Output of a DFT surrogate for possibly hypothetical materials (not calculations):

Calculations on Br3 C4 F1 O6 Zn1 in I-42d, no. 122 with ML-r²SCAN+rVV10 yield an effective mass of electrons of 7.4 m_e.

Calculations on IrSn2 on an AlGaN2(0001) substrate with ML-r²SCAN with HSE06 band edges (remark: this method failed a lab check) yield a Schottky barrier Φ_n of 1.57 eV.

Calculations on a neutral vacant N site in N3 Sc1 Ti5 in Imma, no. 74 (N-rich) with ML-r2SCAN yield a ΔE_f of 4.59 eV.

With an ML model of the study of a defect (r²SCAN, against HSE06's band edges), we obtain for Se-site As in In1 K1 Se16 V8 in C2/c, no. 15 (remark: further charges may be stable) a mid-gap defect formation energy in the most favourable chemical-potential limit of 0.99 eV.

With ML-r2SCAN, we obtain for Ba16SrCa4La3 in P2/m a formation energy of 0.03 eV per atom.

Calculations on BaSrSi2Ag4Te2S6 in Cm with ML-r²SCAN+rVV10 yield an effective mass of electrons of 0.33 m_e.

Calculations on I6 Na1 Rb1 Zr1 in P-31c, no. 163 with ML-r²SCAN+rVV10 yield an effective mass of electrons of 5.7 m_e.

Calculations on amorphous In22.9Ga13.9Zn4.1O59.2 with ML-r²SCAN+rVV10 (remark: a learned potential made the glass) yield a material density of 6.27 g cm⁻³.